Surrogate-model predictions

- monoclinic HfO2 [P21/c], nearest-neighbour pair of the P-on-Hf substitution and Ti at a site normally held by Hf: ML-HSE06 (remark: shallow levels aren't counted) energy of the +2/+1 transition above the valence band top 0.41 eV